Machine-learning estimates, not calculations

Q: What does ML-predicted HSE06 give for Re on the C sublattice as a nearest neighbour of the Ti-on-Si substitution in 4H-SiC?
A: The binding energy (positive if they attract) (between neutral defects) is 1.15 eV.

Task: estimate the ML-estimated HSE06 result for Na substituting for Hf as a nearest neighbour of an interstitial N atom in monoclinic HfO2 (space group P21/c).
Answer: stabilization energy of the pair in Na_Hf(-3) + N_i(+2) → Na_Hf–N_i(-1) 2.66 eV